ML-r²SCAN, quasi-harmonic to first order gives monoclinic NaU2Hf4P7 (C2/m) a r2SCAN-calculated average linear thermal expansivity at T = 300 K of 9.5 ×10⁻⁶ K⁻¹.
ML-r2SCAN gives schafarzikite-type ZnSb2O4 a mean linear CTE at 300 K of 9.8 ×10⁻⁶ K⁻¹.
ML-r2SCAN predicts that hexagonal Zn2Al5 (P63/mmc) has a mean linear CTE at 300 K of 19.1 ×10⁻⁶ K⁻¹.
ML-r2SCAN gives Sr3Ca21Ga4P20 (P63/mcm) a mean linear CTE at 300 K of 13.4 ×10⁻⁶ K⁻¹.
ML-r2SCAN gives orthorhombic CdPb2Bi2 (Cmm2) a mean linear CTE at 300 K of 17.4 ×10⁻⁶ K⁻¹.
ML-r2SCAN gives Mg9Be3Cd4Te12S4 (P-43m) a mean linear CTE at 300 K of 6.3 ×10⁻⁶ K⁻¹.
ML-r2SCAN predicts that YZn2 (P63/mmc) has a mean linear CTE at 300 K of 16.5 ×10⁻⁶ K⁻¹.
ML-r²SCAN, quasi-harmonic to first order gives monoclinic LaNiSbO6 (P2/m) a r2SCAN-calculated average linear thermal expansivity at T = 300 K of 4.3 ×10⁻⁶ K⁻¹.
ML-r2SCAN predicts that rhombohedral NaAsTe2 (R-3m) has a mean linear CTE at 300 K of 27.0 ×10⁻⁶ K⁻¹.
ML-r2SCAN predicts that PbSeS (P4/ncc) has a mean linear CTE at 300 K of 22.0 ×10⁻⁶ K⁻¹.
ML-r²SCAN+U gives tetragonal ZnTi2O4 (I41/a) a mean linear CTE at 300 K of 5.8 ×10⁻⁶ K⁻¹.
ML-r²SCAN, quasi-harmonic to first order predicts that cubic BaCrO3 (Pm-3m) has a r2SCAN-calculated average linear thermal expansivity at T = 300 K of 12.4 ×10⁻⁶ K⁻¹.